ML-r2SCAN+rVV10 predicts that the (103) surface of RbTlBr2 (P4/mmm) has an IP of 5.4 eV.
ML-r2SCAN+U predicts that orthorhombic Na2SbAsO6(121) (Imma) has an IP of 6.2 eV.
ML-r2SCAN gives the (001) surface of PbBrCl (Pnma) an IP of 7.0 eV.
ML-r2SCAN gives the (01-1) surface of RaSnPtO5 (P-1) an IP of 4.6 eV.
ML-r2SCAN+rVV10 predicts that rhombohedral Mg2IrCl6(0001) (R-3) has an IP of 6.2 eV.
ML-r2SCAN gives tetragonal CaPbF4(001) (P4/mmm) an IP of 6.4 eV.
ML-r2SCAN+rVV10 gives triclinic SrBiO2I(010) (P-1) an IP of 6.3 eV.
ML-r2SCAN+rVV10 predicts that the (100) surface of CaO3 (Aea2) has an IP of 4.8 eV.
ML-r2SCAN gives monoclinic Ga3WN5(001) (P2_1) an IP of 6.1 eV.
ML-r2SCAN gives tetragonal SrSiP2(110) (I-42d) an IP of 4.2 eV.
ML-r2SCAN gives tetragonal Sr3Te2S(213) (I4/mmm) an IP of 4.5 eV.
ML-r2SCAN predicts that orthorhombic NaGaP2S6(310) (Fdd2) has an IP of 6.0 eV.